Estimates, from a fitted model

# ML-estimated energy gap [electronvolts]; ML-estimated ion-clamped dielectric constant; ML-estimated heat conductivity [W/(m K)]
In2B0.99Mn0.01P3O12: 5.19, 2.66, 3.48
BaSBr: 2.90, 3.88, 1.02
EuYCuTe3: 1.21, 9.2, 1.16
cesium hexafluorostannate(IV) (Cs2SnF6): 7.80, 2.05, 1.68
BaFe1.94Ga0.06O4: 2.63, 4.02, 3.54
NdGd3SiP2O13: 6.75, 3.40, 2.29
Ba0.9Ca0.1Sc2O4: 5.18, 4.07, 3.05
Y0.37Al0.63N: 4.07, 5.0, 6.4
KCeSe3: 1.65, 6.3, 1.21
Cs3Nd4TaS6O28: 5.35, 2.86, 1.73
Rb2TeBr5.8I0.2: 1.98, 4.47, 0.418
In0.06Ga0.94N: 3.03, 5.2, 42.9
Ca0.92Zn0.08F2: 10.65, 2.06, 4.58
BaCl3: 3.28, 3.53, 0.94
Sr2Zn0.8Ca0.2N2: 1.53, 5.4, 2.27
Tm(LiTe)3: 1.73, 6.5, 1.28
EuCoO3: 1.28, 7.3, 5.9
Li1.92MgGeN0.08: 0.81, 13.0, 2.27
Na2PtI6: 1.30, 5.4, 0.77
Ce0.6Nd0.4O1.9: 3.23, 5.2, 6.7
Na0.5Tl0.5FeSe2: 0.72, 7.9, 1.74
AgCuS4Sc2: 1.89, 7.7, 1.42
CuIn0.66Al0.34S2: 1.94, 6.2, 2.38
MnCo1.7Fe0.3O4: 1.32, 6.4, 4.51
In14.5Bi11.5S38: 1.39, 9.1, 0.83
NaVCdSiO6: 3.16, 3.55, 2.56
GaH10Si4: 4.81, 3.72, 3.82
Na1.7Ag0.3ZrSe3: 1.56, 7.0, 0.83
Ga4GeO7: 4.49, 3.52, 4.83
Co2Se2Rh2O3: 0.74, 11.1, 4.62
Si0.65B12.35C2: 1.75, 7.6, 46.5
Dy2MnSnO6: 2.87, 3.98, 3.00